LaWN3 (C2/c), (001) slab, from the bulk band edges / ML-r2SCAN / ionization potential 5.75 eV